{"formula": "BaAu2P4(011)/trigonal SiO2(10-10)", "xc": "ML-r2SCAN+rVV10 with HSE06 band edges", "valence band offset (BaAu2P4 relative to SiO2) [eV]": 4.25}
{"formula": "P63mc ZnO(10-10) on Cmcm Sr2Ta2O7(010)", "xc": "ML-r2SCAN+rVV10 with HSE06 band edges", "valence band offset (ZnO relative to Sr2Ta2O7) [eV]": 1.29}
{"formula": "BaMg2P2(0001)/trigonal SiO2(10-11), coincidence cell 3", "xc": "ML-r2SCAN+rVV10 with HSE06 band edges", "valence band offset (BaMg2P2 relative to SiO2) [eV]": 3.94}
{"formula": "BaHBr(001)/SrS(100)", "xc": "ML-r2SCAN+rVV10 with HSE06 band edges", "valence band offset (BaHBr relative to SrS) [eV]": -0.55}
{"formula": "Er2O2Se(0001)/CdCN2(01-12)", "xc": "ML-r2SCAN+rVV10 with HSE06 band edges", "remark": "4f levels left out", "valence band offset (Er2O2Se relative to CdCN2) [eV]": 0.96}
{"formula": "K2PdCl4(001)/SiO2(100) [P41212]", "xc": "ML-r2SCAN+rVV10 with HSE06 band edges", "valence band offset (K2PdCl4 relative to SiO2) [eV]": 1.95}
{"formula": "Al4SiC4(10-10)/MnPS3(001)", "xc": "ML-r2SCAN+rVV10 with HSE06 band edges", "valence band offset (Al4SiC4 relative to MnPS3) [eV]": 1.49}
{"formula": "XeIF7(110)/CaMg2Sb2(0001)", "xc": "ML-r2SCAN+rVV10 with HSE06 band edges", "valence band offset (XeIF7 relative to CaMg2Sb2) [eV]": -3.06}
{"formula": "ZnSe(110)/Sr2PdO3(001)", "xc": "ML-r2SCAN+rVV10 with HSE06 band edges", "valence band offset (ZnSe relative to Sr2PdO3) [eV]": -0.58}
{"formula": "monoclinic BiVO4(010)/cubic C(111), coincidence cell 4", "xc": "ML-r2SCAN+rVV10 with HSE06 band edges", "valence band offset (BiVO4 relative to C) [eV]": -0.89}
{"formula": "P-421m BaTe3(100) on P4mm BaTiO3(100)", "xc": "ML-r2SCAN+rVV10 with HSE06 band edges", "valence band offset (BaTe3 relative to BaTiO3) [eV]": 1.99}
{"formula": "R-3m RbLuO2(10-14) on P21/m ZrSe3(001)", "xc": "ML-r2SCAN+rVV10 with HSE06 band edges", "valence band offset (RbLuO2 relative to ZrSe3) [eV]": -0.11}